Estimates for ideal, clean interfaces

crystal & theory & remark & result \\
\hline
CuTe(001)/CrB$_{4}$(101) interface & ML-predicted r2SCAN+rVV10 & - & work of separation per unit area 0.75 J/m² \\
BaMoO$_{3}$(110)/CaF$_{2}$(110) interface & ML-predicted r2SCAN+rVV10 & this method failed a lab check: work of separation & work of separation per unit area 1.22 J/m² \\
Fe(110) deposited on TaN-terminated tungsten carbide-type TaN(10$\bar{1}$1) & ML-predicted r2SCAN+rVV10 & this method has passed no lab check, and failed one on pairs that react & interface separation energy 4.15 J/m² \\
Ga(010) deposited on ReO$_{3}$(110) & ML-predicted r2SCAN+rVV10 & this method has passed no lab check, and failed one on pairs that react & interface separation energy 0.97 J/m² \\
P63/mmc Pr(0001) on Fm-3m SrCl2(111) & ML-predicted r2SCAN+rVV10 & this method failed a lab check: work of separation & work of separation per unit area 0.45 J/m² \\
SmRh(111)/TiAl(001) interface & ML-predicted r2SCAN+rVV10 & - & work of separation per unit area 4.2 J/m² \\
F-43m CdS(110) on P4/nmm AgLaOS(102) & ML-predicted r2SCAN+rVV10 & - & work of separation per unit area 0.73 J/m² \\
V(110) deposited on YB$_{2}$(10$\bar{1}$1) & ML-predicted r2SCAN+rVV10 & this method has passed no lab check, and failed one on pairs that react & interface separation energy 3.74 J/m² \\